Estimates for ideal, clean interfaces

Task: estimate the ML-estimated r²SCAN+rVV10 result for Pna21 CdP2(010) on P42/nmc HfO2(001).
Answer: interfacial work of separation 0.6 J/m^2

Q: What does ML-estimated r²SCAN+rVV10 give for the HfB2 (0001)/LaCd (100) interface?
A: The interfacial work of separation is 3.9 J/m^2.

Task: estimate the ML-estimated r²SCAN+rVV10 result for Pm-3m YZn(110) on P42/ncm AuBr(001) (remark: this method failed a lab check: work of separation).
Answer: interfacial work of separation 2.2 J/m^2

Q: What does ML-estimated r²SCAN+rVV10 give for Pm-3m ScPt(111) on Fm-3m VH2(111)?
A: The interfacial work of separation is 2.3 J/m^2.

Task: estimate the ML-estimated r²SCAN+rVV10 result for Fm-3m Xe(100) on C2/m Ga4GeO8(001).
Answer: interfacial work of separation 0.2 J/m^2

Q: What does ML-estimated r²SCAN+rVV10 give for the Co2Si (101)/cubic C (110) interface (remark: this method failed a lab check: work of separation)?
A: The interfacial work of separation is 4.9 J/m^2.

Q: What does ML-estimated r²SCAN+rVV10 give for the Pt3Si (110)/MgTi2O5 (110) interface (remark: this method failed a lab check: work of separation)?
A: The interfacial work of separation is 1.2 J/m^2.

Task: estimate the ML-estimated r²SCAN+rVV10 result for the VRh3 (100)/W2B (001) interface.
Answer: interfacial work of separation 6.7 J/m^2

Q: What does ML-estimated r²SCAN+rVV10 give for the Pt3Sn (111)/C54-type TiSi2 (111) interface (remark: this method has passed no lab check, and failed one on pairs that react)?
A: The interfacial work of separation is 3 J/m^2.

Task: estimate the ML-estimated r²SCAN+rVV10 result for the W5Si3 (101)/Hf3Ge2 (110) interface.
Answer: interfacial work of separation 4.4 J/m^2

Q: What does ML-estimated r²SCAN+rVV10 give for the Ce (001)/Y-terminated YB2 (0001) interface (remark: this method has passed no lab check, and failed one on pairs that react)?
A: The interfacial work of separation is 1.8 J/m^2.

Task: estimate the ML-estimated r²SCAN+rVV10 result for Pbcn FeAl3Si2(100) on Cmcm CaAg(010).
Answer: interfacial work of separation 1.7 J/m^2

Q: What does ML-estimated r²SCAN+rVV10 give for P-6m2 NbN(10-11) on I4/mcm CoSn2(100)?
A: The interfacial work of separation is 2.5 J/m^2.

Task: estimate the ML-estimated r²SCAN+rVV10 result for the Ca3PN (100)/BiOI (001) interface.
Answer: interfacial work of separation 0.4 J/m^2

Task: estimate the ML-estimated r²SCAN+rVV10 result for the Zr5Te6 (10-11)/AgAlSe2 (101) interface (remark: this method failed a lab check: work of separation).
Answer: interfacial work of separation 0.5 J/m^2

Q: What does ML-estimated r²SCAN+rVV10 give for the PtAl (100)/ZrS (001) interface?
A: The interfacial work of separation is 1.4 J/m^2.

Task: estimate the ML-estimated r²SCAN+rVV10 result for RuAl(110) on B-ended MgB2(0001) (aluminium diboride structure) (remark: this method has passed no lab check, and failed one on pairs that react).
Answer: interfacial work of separation 5.1 J/m^2

Q: What does ML-estimated r²SCAN+rVV10 give for the La (111)/LiCl (001) interface (remark: this method failed a lab check: a work of adhesion's change between two substrates)?
A: The interfacial work of separation is 0.4 J/m^2.

Task: estimate the ML-estimated r²SCAN+rVV10 result for the hexagonal CdS (10-10)/Th3N4 (01-15) interface.
Answer: interfacial work of separation 0.8 J/m^2

Q: What does ML-estimated r²SCAN+rVV10 give for the Ba2SnO4 (001)/Cu2ZnGeTe4 (001) interface?
A: The interfacial work of separation is 0.9 J/m^2.

Q: What does ML-estimated r²SCAN+rVV10 give for Pnma PtGe(001) on P-421m BaSe3(100) (remark: this method failed a lab check: work of separation)?
A: The interfacial work of separation is 0.7 J/m^2.

Task: estimate the ML-estimated r²SCAN+rVV10 result for Fm-3m Co2FeSi(110) on P42/mnm MnF2(110) (remark: this method failed a lab check: work of separation).
Answer: interfacial work of separation 0.9 J/m^2

Task: estimate the ML-estimated r²SCAN+rVV10 result for the La2O2Se (0001)/CsICl2 (11-20) interface.
Answer: interfacial work of separation 0.3 J/m^2

Q: What does ML-estimated r²SCAN+rVV10 give for the SrBr2 (100)/LaOS (110) interface?
A: The interfacial work of separation is 0.8 J/m^2.